Ag9Mo intermetallic [P2_1/m, monoclinic] was studied in ML-DFT-r2SCAN, where its ΔEf equals 0.14 eV atom⁻¹.

K0.5Ag0.5NbO3/K0.5Na0.5Ta0.25Nb0.75O3 on CaZrO3(001) was studied in an ML model of a dielectric-dependent hybrid + SOC (remark: this method failed a lab check), where its valence-band offset (first layer minus the second layer) equals 0.29 eV.

Within ML-r2SCAN with HSE06 band edges, NbC in contact with β-Ga2O3(100) (remark: this method failed a lab check) is found to have an electron barrier height of 0.11 eV.

The (310) surface plane of Lu2Th2Ti2Ga3N3 [Cmc2_1, orthorhombic] was studied in ML-DFT-r2SCAN, where its E_vac − EF equals 3.32 eV.

Co57Zr30B13 glass was studied in ML-DFT-r2SCAN (remark: a learned potential made the glass; the modulus is about 15% above a fully relaxed glass's), where its elastic modulus (E) equals 128 GPa.

ThPt2In intermetallic [P6_3/mmc, hexagonal] was studied in ML-DFT-r2SCAN, where its bulk modulus B0 equals 141 GPa.

Ta with As in solid solution (700 K) was studied in ML-DFT-r2SCAN, where its Gibbs free energy of grain boundary segregation equals -1.44 eV.

The neutral platinum vacancy in magnesium platinum carbide (MgPt3C) [Pm-3m, cubic] (at the Pt-rich extreme) was studied in ML-DFT-r2SCAN, where its formation energy E_f equals 0.25 eV.

Within ML-DFT-r2SCAN, La4MnAl3FeSe4 [P1, triclinic] is found to have a ΔEf of -1.28 eV atom⁻¹.

Within ML-r2SCAN+rVV10, the (001) surface plane of copper indium potassium telluride (CuIn2KTe2) [I-4m2, tetragonal] is found to have an IP of 2.74 eV.

Within ML-DFT-r2SCAN, lithium tantalum oxide (Li3TaO4) [P2/c, monoclinic] (300 K) is found to have an isotopically pure lattice thermal conductivity of 3.3 W/m·K.

The (010) surface plane of vanadium scandium iridium oxide (VSc2IrO8) [Cmmm, orthorhombic] (from the bulk band edges) was studied in ML-DFT-r2SCAN, where its IP equals 6.58 eV.